A fitted model's guesses for materials that may not exist (not simulated directly)

ML-HSE06 run on silver antimonate (R-3) finished: high-frequency relative permittivity = 3.90
ML-HSE06 run on AgGa11O12F12 (Cm) finished: high-frequency relative permittivity = 3.15
ML-r2SCAN run on VCs3Se4 (Pnma) finished: high-frequency relative permittivity = 4.21
ML-PBE0 run on lutetium scandate (P63cm) finished: high-frequency relative permittivity = 3.75
ML-r2SCAN and r2SCAN+rVV10 run on Ag2Fe4MgSe8 (Cm) finished: high-frequency relative permittivity = 9.0
ML-r2SCAN run on Li3TaPd3SO3 (P-1) finished: high-frequency relative permittivity = 11.5
ML-HSE06, on the structure from r2SCAN run on ScMn3O6 (P1) finished: high-frequency relative permittivity = 5.55
ML-HSE06 run on Pb8Mo2Hf6SrO28 (P-1) finished: high-frequency relative permittivity = 5.47
ML-HSE06 run on bismuth tetratitanate (C2/c) finished: high-frequency relative permittivity = 5.55
ML-HSE06, on the structure from r2SCAN+rVV10 run on K2SnS2 (Immm) finished: HSE06 electronic dielectric constant = 4.47
ML-HSE06 run on Co3Pa(BO3)4 (C2) finished: high-frequency relative permittivity = 4.16
ML-HSE06 run on Ta2FeNi2O8 (C2/m) finished: high-frequency relative permittivity = 4.38